# ML estimates for known or invented materials (not calculations)

Crystal	Symmetry	Case	Functional	Remark	Result
Dy₄ScSbBr₆Cl	P3m1	-	ML-r²SCAN+rVV10	-	formation energy -1.8 eV per atom
amorphous Al18As56Te26	-	-	ML-r²SCAN with HSE06's shift	a learned potential made the glass; this method failed a lab check	predicted Tauc gap 1.0 eV
Pd₂PoTe	P-6m2	(0001) surface plane	ML-r2SCAN meta-GGA	-	work function 4.7 eV
Cs₂RbCaCu₂F₉	P1	-	ML-r2SCAN meta-GGA	-	hole mass 6 m_e
Fr2Rb4Ca2Nb3Bi7O23	P-1	-	ML-r2SCAN meta-GGA	-	electron effective mass 1.1 electron masses
Ba19Cu2Sb3As10	P63/mmc	-	ML-r²SCAN+rVV10	-	shear modulus 17 GPa
AcNi₂As₂	P4/nmm	-	ML-DFT (PBEsol)	-	formation energy -0.9 eV per atom
TlAgZn14S16	P-4m2	neutral S vacancy, S-rich	ML-r2SCAN meta-GGA	-	formation energy 1.5 eV
a-Ta-B-Zr-La (28 at.% B, 23 at.% Zr and 9 at.% La, balance Ta)	-	-	ML-r2SCAN meta-GGA	a learned potential made the glass	density 10.2 g/cm³
Im-3m W(100) on Pnnm In4Se3(010)	-	-	ML-r²SCAN+rVV10	this method failed a lab check	work of separation 2.4 J/m²
Y₂PO₅	C2/c	-	ML-r²SCAN+U and HSE06	-	electronic permittivity 3.3
Na₂B₂S₇	C2/c	-	ML-r²SCAN and r²SCAN+rVV10	-	electronic permittivity 4.2
PdAl2	Fm-3m	(100) surface	ML-r2SCAN meta-GGA	-	work function 4.2 eV
BaAl₄O₇	Pmn2₁	-	ML-HSE06 with spin-orbit coupling where it matters, over all directions	-	electron effective mass 0.4 electron masses
K2LiInH6	R-3m	at 300 K	ML-r2SCAN meta-GGA	-	isotopically pure lattice thermal conductivity 2.6 W/(m K)
amorphous Mo75Al25 oxide	-	-	ML-r2SCAN meta-GGA	a learned potential made the glass	static dielectric constant 10
Ga₂TeS₄	I4/m	-	ML-r²SCAN+rVV10	-	hole mass 1.3 m_e
Ge/Si0.84375Ge0.15625 on ZnSe0.9375Te0.0625(110)	-	-	ML-HSE06 + spin-orbit coupling	this method failed a lab check	hole barrier from the first layer into the second 0.5 eV
PdPt electrode on amorphous ZrO₂, with 7 interfacial O atoms per nm²	-	-	ML-r2SCAN meta-GGA	a learned potential made the glass; this method failed a lab check	effective work function 6.2 eV
Y₂HfZrBi₂O₁₀	P2₁/m	-	ML-r2SCAN meta-GGA	-	hole mass 1.6 m_e
RbGaW₂O₈	P-3m1	-	ML-r2SCAN meta-GGA	-	bulk modulus 40 GPa
La₂CuPtO₆	C2/m	-	ML-HSE06 hybrid DFT	-	predicted band gap 2.6 eV
SrAg₂SeS	P-43m	-	ML-r²SCAN and r²SCAN+rVV10	-	static dielectric constant 16
Sr₄MnTiO₈	Cmmm	neutral O vacancy, O-rich	ML-r²SCAN+U	-	formation energy 3.3 eV